Estimated by a model fitted to DFT

We ran estimated r2SCAN+rVV10 on NaInS$_2$(10$\bar{1}$4) with a barium molybdate (001) overlayer and found that its work of separation is 0.6 J/m². We ran estimated r2SCAN+rVV10 on Pm-3m ScPd3(111) on I4/mcm Ta2Ni(110) and found that its work of separation is 4.4 J/m². When Cmcm YSi(010) on P63/mmc ZrNi3(10-10) is calculated with estimated r2SCAN+rVV10, the work of separation is 3.3 J/m². When I41md TaAs(103) on P6/mmm TaB2(10-11) is calculated with estimated r2SCAN+rVV10, the work of separation is 1.8 J/m². We ran estimated r2SCAN+rVV10 on lanthanum monosulfide (100) with a copper germanide (001) overlayer and found that its work of separation is 1.7 J/m². We ran estimated r2SCAN+rVV10 on Pm-3m Ba3SnO(100) on Pm-3m TaIr3(100) and found that its work of separation is 2.8 J/m². When Im-3m Cr(100) on Fm-3m PbS(100) is calculated with estimated r2SCAN+rVV10 (remark: this method failed a lab check: work of separation), the work of separation is 2.5 J/m². When F-43m CuI(110) on R-3m LaSb5O12(10-14) is calculated with estimated r2SCAN+rVV10, the work of separation is 0.7 J/m². We ran estimated r2SCAN+rVV10 on trigonal germanium dioxide (10$\bar{1}$0) with a LaPt$_2$(111) overlayer (remark: this method failed a lab check: work of separation) and found that its work of separation is 4 J/m². We ran estimated r2SCAN+rVV10 on strontium tungstate (101) with an YbHg(100) overlayer (remark: this method failed a lab check: work of separation) and found that its work of separation is 1.2 J/m². When the interface between CuAu(101) and silica(100) (rutile structure) is calculated with estimated r2SCAN+rVV10 (remark: this method failed a lab check: a work of adhesion's change between two substrates), the work of separation is 0.4 J/m². When sodium oxide (110) with a niobium(110) overlayer is calculated with estimated r2SCAN+rVV10 (remark: this method failed a lab check: work of separation), the work of separation is 1.8 J/m². We ran estimated r2SCAN+rVV10 on P63/mmc Ru(10-10) on Fm-3m Co2FeGa(100) and found that its work of separation is 5.4 J/m². We ran estimated r2SCAN+rVV10 on indium(101) with a V$_6$C$_5$(0001) overlayer and found that its work of separation is 2.2 J/m². When barium hexafluorostannate (01$\bar{1}$2) with a bismuth orthosilicate (110) overlayer is calculated with estimated r2SCAN+rVV10, the work of separation is 0.6 J/m². When NaRhO$_2$(0001) with a platinum(II) sulfide (110) overlayer is calculated with estimated r2SCAN+rVV10, the work of separation is 1 J/m².